Estimated by a model fitted to DFT

Task: estimate the ML-estimated r2SCAN+rVV10 result for CuAl2-structured Ta2Si(112) with a Sc(0001) overlayer (remark: this method has passed no lab check, and failed one on pairs that react).
Answer: work of separation (WoS) 3.78 J/m²

Task: estimate the ML-estimated r2SCAN+rVV10 result for Im-3m Ta(100) on Fm-3m Mg2Sn(110) (remark: this method failed a lab check: work of separation).
Answer: work of interfacial separation 2.07 J/m²

Q: What does ML-estimated r2SCAN+rVV10 give for NaLuS2(10-14) on top of LaSF(101)?
A: The work of interfacial separation is 1.07 J/m².

Q: What does ML-estimated r2SCAN+rVV10 give for P4/nmm HfSiS(001) on I4/mmm Sr4As2O(001) (remark: this method failed a lab check: work of separation)?
A: The work of interfacial separation is 0.5 J/m².

Q: What does ML-estimated r2SCAN+rVV10 give for Zr5Al3C(10-10) on top of UO3(110) (remark: this method failed a lab check: work of separation)?
A: The work of interfacial separation is 2.64 J/m².

Task: estimate the ML-estimated r2SCAN+rVV10 result for Pt2Si(101) on top of NdSe(100).
Answer: work of interfacial separation 2.08 J/m²

Task: estimate the ML-estimated r2SCAN+rVV10 result for Ti3AlC(110) on top of Co2B(110).
Answer: work of interfacial separation 5.01 J/m²

Q: What does ML-estimated r2SCAN+rVV10 give for Bi2O3(010) on top of WSe2(0001)?
A: The work of interfacial separation is 0.26 J/m².